- Hf0.49W0.27La0.18B0.06O2.15 glass: ML-r2SCAN+rVV10 (remark: a learned potential made the glass) formation energy relative to the pure elements -3.19 eV per atom
- RbSmCdSe3 (P21): ML-r²SCAN shear modulus of elasticity 14.8 GPa
- orthorhombic YFeSi (Pnma), Fe–Si antisite pair, charge: 0: ML-r²SCAN total energy change on exchanging the positions of two nearby atoms 2.04 eV
- Bi (R-3m), dilute Ir solute: ML-r2SCAN+rVV10 enthalpy of dissolution of the solute from its elemental form 1.92 eV
- monoclinic Na2MgSiO4 (Pc), neutral O vacancy, O-rich: ML-HSE energy of formation 6.01 eV
- rhombohedral ZnAl(01-12) slab (R-3m): ML-r²SCAN E_ads of CO (r2SCAN) -0.44 eV
- monoclinic U2CI3(001) slab (C2/m): ML-r2SCAN+D4 WF 4.10 eV
- cubic SrAl8Cu2Si6Rh2C8 (P-43m): ML-r²SCAN formation energy -0.19 eV per atom
- rhombohedral MgNi4O8 (R-3m): ML-r2SCAN+U formation energy -1.18 eV per atom
- TaRh3 on an AlN(10-10) substrate: ML-r²SCAN interfacial energy σ 2.56 J m⁻²
- R-3m Ba2PCl(10-14) on Ia-3d Y3Al5O12(100): ML-r2SCAN+rVV10 (remark: this method failed a lab check) work of separation 1.25 J m⁻²
- hexagonal zirconium (P6/mmm), dilute-limit Au incorporation: ML-r²SCAN enthalpy of dissolution of the solute from its elemental form -0.76 eV